interface of Ga0.8125In0.1875Sb with In0.375Al0.625As0.25Sb0.75, strained to GaAs (110) / ML-HSE06+SOC (remark: this method failed a lab check) / VBO (In0.1875Ga0.8125Sb relative to In0.375Al0.625As0.25Sb0.75) 0.4 eV
film of Nb (110) on Al-ended LiAlO2 (101) / ML-r²SCAN+rVV10 (remark: this method failed a lab check) / work of interfacial separation per unit area 2.1 J/m²
AsS2Te (P1) / ML-r2SCAN / E_form -0.1 eV/atom
N2VZr3 (20-21) surface (P-3m1) / ML-r2SCAN / DFT-r2SCAN adsorption energy of atomic fluorine -3.2 eV
amorphous SiO2/HfO2 with an oxide layer of 50% Sm and 50% Th / ML-r2SCAN (remark: a learned potential made the glass; this method failed a lab check; the HfO2 is largely crystalline) / Vt shift -0.43 V
a-Al0.74Si0.13La0.13O1.57 / ML-r2SCAN (remark: a learned potential made the glass) / static dielectric constant 10
2L-Ta3Br8 / ML-r²SCAN+rVV10 (remark: this method failed a lab check) / separation work 0.24 J/m²
Al2O6OsPb (R-3) / ML-r²SCAN, averaged at 300 K, over all directions / average effective mass of holes 2.2 m0